Note: every value here is a machine-learned estimate of the named method's result; none was calculated or measured. Some random noise has been added.

Estimated interfacial segregation energy for an interface between Sn (white tin) and Si(111) containing substitutional Mg (remark: an idealized interface) (ML-r2SCAN): -1.9 eV.
For a system consisting of an interface between CoSi and Si(110) containing the Be-on-Si substitution (remark: an idealized interface), the ML-r2SCAN segregation energy per dopant atom is -2.0 eV.
For the interface segregation energy (lowest-energy interface site minus semiconductor bulk site) for HfGa3 on Si(110) with a substitutional N atom at the interface (remark: an idealized interface), the ML-r2SCAN value is -3.0 eV.
Question: For the Mg-on-Si substitution at the interface between MoNi3 and Si(110) (remark: an idealized interface), what is the energy of segregation (dopant at the optimal interface site minus dopant in the semiconductor) in ML-r2SCAN? Answer: -3.2 eV.
Modelling a single N interstitial in the interfacial region of amorphous Ca0.8Ge0.2O1.2/SiGe(001) (remark: an idealized interface; a learned potential made the glass) with ML-r2SCAN, one finds that the bulk-to-interface transfer energy (dopant energy at the best interface site minus that in the semiconductor) is -2.0 eV.
At the ML-r2SCAN level, the minimum segregation energy (interface minus semiconductor interior, at the most favourable site) for substitutional Te on the Si site at the interface of Si(110) with an overlayer of SrGe (remark: an idealized interface) is -2.93 eV.
Estimated dopant segregation energy for a single Fe interstitial in the interfacial region of YGe/Si(110) (remark: an idealized interface) (ML-r2SCAN): -2.9 eV.
Turning to the Bi_Si substitutional defect at the interface between amorphous AlO1.29N0.14 and Si(001) (remark: an idealized interface; a learned potential made the glass), the ML-r2SCAN minimum segregation energy (interface minus semiconductor interior, at the most favourable site) amounts to about -0.5 eV.
